- ErLiO$_2$ (space group C2/c, #15), $\mathrm{Li_{Er}}$, at the allowed chemical potentials that minimize its formation energy: ML-r²SCAN with HSE06 band edges (remark: further charges may be stable) formation energy (E$_F$ = E$_g$/2) -0.67 eV
- iron digermanide (FeGe$_2$) (space group Cmce, #64), (111) face: an ML model of the study of adsorption in HSE06+D4 (starting from r²SCAN+rVV10's structures) E$_{ads}$ of CO (HSE06+D4) -1.48 eV
- amorphous Se69Y31 oxynitride with 23% N: ML-r²SCAN (remark: a learned potential made the glass) estimated E$_g$ including tail states 2.60 eV
- bilayer Ta2PdP6: ML-r²SCAN+rVV10 (remark: this method failed a lab check) work of separation 0.436 J/m2
- Al$_{11}$Co$_5$Fe$_4$Y$_2$ (space group P4/mmm, #123): ML-r²SCAN ω$_p$ 2.14 eV
- Ta$_3$Mn/a-ZrO$_2$ interface, with 2 O/nm² at the interface: ML-r²SCAN (remark: a learned potential made the glass) work of separation W$_{sep}$ without relaxation 3.64 J/m2
- Co$_6$O$_{12}$SeSr$_4$ (space group I$\bar{4}$3m, #217), (110) face: ML-r²SCAN+rVV10 E$_{surf}$ 1.07 J/m2
- Au(001) coating on rhombohedral perovskite-structured LaAlO$_3$(10$\bar{1}$0): ML-r²SCAN+rVV10 with HSE06 band edges φ$_{Bn}$ 2.44 eV
- Au$_2$P$_4$Sr (space group Fddd, #70), $\mathrm{V_{Sr}}$, at the allowed chemical potentials that minimize its formation energy: ML-r²SCAN with HSE06 band edges (remark: further charges may be stable) formation energy (E$_F$ = E$_g$/2) 1.17 eV
- ordered Zr$_{0.25}$Ti$_{0.75}$B$_2$ (space group P6/mmm, #191): ML-r²SCAN ω$_p$ 3.90 eV
- largely disordered Sc$_3$W/a-Al$_2$O$_3$ interface: ML-r²SCAN (remark: a learned potential made the glass; this method failed a lab check) effective workfunction Φ$_{eff}$ 3.37 eV
- BBaF$_2$O$_3$Tl (space group P6$_3$/m, #176), T/K = 300: ML-r²SCAN isotopically pure lattice thermal conductivity 1.08 W m-1 K-1